Machine-learning estimates, not calculations

## iridium(001)–corundum-structured gallium oxide (0001) interface
ML-estimated r²SCAN+rVV10 results
remark: this method failed a lab check: a work of adhesion's change between two substrates
work of interfacial separation per unit area: 1.4 J m-2

## Pm-3n Mo3Ge(110) on P6/mmm YCu5(10-10)
ML-estimated r²SCAN+rVV10 results
interface separation energy: 3.7 J m-2

## P63/mmc VP(10-10) on Im-3m Ir3Ge7(100)
ML-estimated r²SCAN+rVV10 results
interface separation energy: 2.4 J m-2

## P63/mmc Ti2AlN(0001) on P6/mmm ThNi2(0001)
ML-estimated r²SCAN+rVV10 results
interface separation energy: 5 J m-2

## Pm-3n V3Si(100) on I41/a CaMoO4(101)
ML-estimated r²SCAN+rVV10 results
remark: this method failed a lab check: work of separation
interface separation energy: 1.7 J m-2

## Ibam Ba2ZnBi2(110) on I222 Ag2BaSnS4(010)
ML-estimated r²SCAN+rVV10 results
interface separation energy: 0.6 J m-2

## PdHg(101) [P4/mmm]/lead tetrafluoride (001) [I4/mmm] interface
ML-estimated r²SCAN+rVV10 results
remark: this method failed a lab check: work of separation
interface separation energy: 1.4 J m-2

## dimolybdenum nitride (100) [I41/amd]/platinum digermanide (110) [Pnnm] interface
ML-estimated r²SCAN+rVV10 results
interface separation energy: 2.4 J m-2

## P-3m1 MgI2(01-11) on P-3m1 La2O2S(01-11)
ML-estimated r²SCAN+rVV10 results
interface separation energy: 1 J m-2

## P63/mmc Cd(0001) on Fm-3m TaN(100)
ML-estimated r²SCAN+rVV10 results
interface separation energy: 1 J m-2

## sodium(100) [Im-3m]/zirconium trialuminide (001) [I4/mmm] interface
ML-estimated r²SCAN+rVV10 results
interface separation energy: 1.1 J m-2

## tantalum digermanide (0001) [P6222]/palladium diarsenide (111) [Pa-3] interface
ML-estimated r²SCAN+rVV10 results
interface separation energy: 2.5 J m-2

## Al3Sc(111) on ZnWO4(010) (wolframite structure)
ML-estimated r²SCAN+rVV10 results
remark: this method failed a lab check: a work of adhesion's change between two substrates
work of interfacial separation per unit area: 1.3 J m-2

## Pm-3m LaCd(110) on Pbam Ru5Si3(110)
ML-estimated r²SCAN+rVV10 results
interface separation energy: 3.3 J m-2

## Gd2BiO2(101) [I4/mmm]/yttrium disilicide (11-20) [P6/mmm] interface
ML-estimated r²SCAN+rVV10 results
interface separation energy: 1.3 J m-2

## Pm-3m LuMg(111) on P6322 Ni3N(0001)
ML-estimated r²SCAN+rVV10 results
interface separation energy: 4.1 J m-2

## tantalum arsenide (001) [I41md]/strontium fluoride (110) [Fm-3m] interface
ML-estimated r²SCAN+rVV10 results
remark: this method failed a lab check: work of separation
interface separation energy: 0.6 J m-2

## Ir3Ge7(110) [Im-3m]/strontium nitride bromide (10-14) [R-3m] interface
ML-estimated r²SCAN+rVV10 results
remark: this method failed a lab check: work of separation
interface separation energy: 1.3 J m-2

## molybdenum phosphide (10-11) [P-6m2]/barium carbonate (001) [Pnma] interface
ML-estimated r²SCAN+rVV10 results
remark: this method failed a lab check: work of separation
interface separation energy: 0.6 J m-2

## Fm-3m PtIn2(111) on Cmcm HfTe5(010)
ML-estimated r²SCAN+rVV10 results
interface separation energy: 0.5 J m-2

## iron trigallide (001) [P42/mnm]/calcium telluride (100) [Fm-3m] interface
ML-estimated r²SCAN+rVV10 results
interface separation energy: 0.6 J m-2

## silver(111) [Fm-3m]/Ni3Ge(100) [Pm-3m] interface
ML-estimated r²SCAN+rVV10 results
interface separation energy: 3.3 J m-2

## barium triselenide (101) [P-421m]/SrGeTeO6(11-22) [P312] interface
ML-estimated r²SCAN+rVV10 results
interface separation energy: 1 J m-2

## Ag2GeS3(110) [Cmc21]/HgCdO2(100) [C2/m] interface
ML-estimated r²SCAN+rVV10 results
interface separation energy: 0.8 J m-2